Estimates from a network trained on simulations for real and hypothetical materials:

ML-r²SCAN run on Pt₄Pd₆Ni₃Ti₂La₃ (P-31m) finished: resistivity ρ at 300 K = 35.8 uOhm cm
ML-r²SCAN run on a-HfSiO₄/Ru₃Sr interface (remark: a learned potential made the glass) finished: work of separation with slabs frozen at the interface geometry = 1.79 J/m^2
ML-r²SCAN run on Ta₄GeN₂As (P-6m2) finished: estimated energy band gap = 0.00 eV
ML-r²SCAN run on Al2Te2Se (P-1) finished: bulk modulus B_0 = 16.7 GPa
ML-DD-RSH-CAM run on AlZnAsSe (R3m), C_{As} center (remark: further charges may be stable) finished: transition level ε(0/1-) measured from the VBM = 0.07 eV
ML-r²SCAN run on (10-10) ordered Cs₀.₅K₀.₅Pd₂S₃ surface (P-3) finished: ionization energy = 4.33 eV
ML-r²SCAN+rVV10 run on Ta–Zr–Hf–O glass (22.7 at.% Ta, 5.3 at.% Zr, 1.5 at.% Hf and 70.5 at.% O) (remark: a learned potential made the glass) finished: Young's modulus of elasticity = 100 GPa
ML-r²SCAN+rVV10 with HSE06 band edges run on rhombohedral KDyS₂(0001) on β-BiF₃(010) (remark: 4f levels left out) finished: valence-band offset (film minus the substrate) = 4.41 eV
ML-r²SCAN run on metallic rhodium, In at infinite dilution finished: enthalpy of solution from the pure element = -0.41 eV
ML-r²SCAN with HSE06 band edges run on CuSiAsS (R3m), As_{S} center (remark: further charges may be stable) finished: transition level ε(0/1-) measured from the VBM = 0.34 eV
ML-r²SCAN+rVV10 run on amorphous P61Si18Ti16Zr5 oxide (remark: a learned potential made the glass) finished: formation energy = -2.62 eV atom⁻¹
ML-r²SCAN+rVV10 with HSE06 band edges run on monolayer MoS₂/Co(10-10) interface (remark: this method failed a lab check) finished: n-type SBH = 0.68 eV
ML-r²SCAN run on MoTiP₂ (Imm2) finished: plasma frequency ω_p = 1.46 eV
ML-r²SCAN run on a-Al₂O₃/Sb₃Pt interface (remark: a learned potential made the glass) finished: work of separation with slabs frozen at the interface geometry = 0.20 J/m^2
ML-r²SCAN run on TiCu2Al on Si(110) finished: interfacial energy = 0.87 J/m^2
ML-r²SCAN run on Cu₃AuCo₃Ge₂ (P-62m) finished: plasma frequency ω_p = 3.28 eV
ML-r²SCAN run on NiAlF7 (P21/c) finished: estimated energy band gap = 1.00 eV
ML-rev-vdW-DF2 run on SnMn₂CrN (P4/mmm) finished: estimated energy band gap = 0.00 eV
ML-r²SCAN+rVV10 with HSE06 band edges run on Al₄As₃N (Pmm2), V_{N} center, in the growth that favours it most (remark: further charges may be stable) finished: defect formation energy E^f for a mid-gap Fermi level = 1.34 eV
ML-r²SCAN run on ILaBa₂Fe (P4/mmm) finished: estimated energy band gap = 0.00 eV
ML-HSE06+SOC run on In0.375Al0.625As0.6875Sb0.3125/In0.3125Al0.6875As on GaAs(110) (remark: this method failed a lab check) finished: valence-band offset (first layer minus the second layer) = 0.61 eV
ML-r²SCAN run on Rh5Au3 (Cmmm) finished: resistivity ρ at 300 K = 17.3 uOhm cm
ML-r²SCAN+rVV10 run on Na2Ca2PaS6 (C2/m) finished: electron effective mass m* = 8.2 mₑ
ML-r²SCAN run on (11-2) ordered Mg₀.₅Cd₀.₅BeS₂ surface (P-1) finished: ionization energy = 6.55 eV